Estimates for ideal, clean interfaces

P63/mmc Zr (10-10)/R-3m CuCrO2 (11-20) | estimated r2SCAN+rVV10 (remark: this method failed a lab check: work of separation) | ideal work of separation: 3.9 J m-2
Pm-3m TiIr3 (111)/Fm-3m RbF (100) | estimated r2SCAN+rVV10 (remark: this method failed a lab check: work of separation) | ideal work of separation: 0.6 J m-2
R-3m PdCoO2 (01-12)/Fd-3m PrMg2 (110) | estimated r2SCAN+rVV10 | ideal work of separation: 3.2 J m-2
Fd-3m LaMg2(110) on Imma Zn2SnO4(010) [spinel (110)] | estimated r2SCAN+rVV10 (remark: this method failed a lab check: work of separation) | ideal work of separation: 4.5 J m-2